formula & space group & functional & remark & highest phonon wavenumber at q = 0 (without LO–TO splitting) [cm⁻¹] \\
\hline
KAsO3 & R3m & ML-DFT-r2SCAN & without LO-TO splitting & 862 \\
Ba2SrNi3O9 & R-3c & ML-r2SCAN+U & without LO-TO splitting & 670 \\
rhombohedral lanthanum cobalt manganite & - & ML-r2SCAN+U & without LO-TO splitting & 649 \\
LiAg2PSe4 & I-4 & ML-r2SCAN+rVV10 & without LO-TO splitting & 428 \\